At the ML-r2SCAN+rVV10 level, P-3m1 CaO2H2(0001) on P63mc CdS(10-10) shows an interface dipole Δ of -1.74 eV. According to ML-r2SCAN with HSE06 band edges, a Ti dopant on a Nb site in strontium metaniobate in Pbam (at the allowed chemical potentials that minimize its formation energy) (remark: further charges may be stable) has a formation energy E_f of the defect with charge -1 for a Fermi level at the top of the valence band of 2.04 eV.